# Approximate values from a learned model (not first-principles results)

| crystal | symmetry | case | method | valence band maximum below the vacuum level [eV] |
|---|---|---|---|---|
| monoclinic NaBr·2H2O | P2_1/c | (010) slab, from the bulk band edges | ML-r2SCAN+rVV10 | 6.73 |